Approximate values from a learned model:

Formula; Symmetry; System; Theory; Remark; Result
Ba₂CaPt₃O₆; Fmmm; (010)-oriented surface, from the bulk band edges; ML-r²SCAN; -; ionisation energy 1.77 eV
K₀.₅Na₀.₅Nb₀.₇₅Sb₀.₂₅O₃/AgTaO₃ heterostructure, coherently strained to (001)-oriented SrSn₀.₅Ti₀.₅O₃; -; -; an ML model of a dielectric-dependent hybrid with spin–orbit coupling; this method failed a lab check; conduction band offset (AgTaO₃ relative to K₀.₅Na₀.₅Nb₀.₇₅Sb₀.₂₅O₃) 0.64 eV